Q: What does ML-r2SCAN+rVV10 give for AuRb2S4Sb [No. 57]?
A: The hole mass is 1.71 m_e.

Q: What does ML-r2SCAN+rVV10 give for Y3AlTe5 [P1]?
A: The hole mass is 0.60 m_e.

Q: What does ML-DFT (r2SCAN) give for InCdGaS3 [Cm]?
A: The hole mass is 0.68 m_e.

Q: What does ML-DFT (r2SCAN) give for Ag2F23Hf4Rb3 [No. 14]?
A: The hole mass is 21.9 m_e.